| formula | symmetry | functional | hydrostatic bulk modulus [GPa] |
|---|---|---|---|
| Ce₃In₁₀FeAg₂S₂₂ | P1̄, No. 2 | ML-r2SCAN | 56 |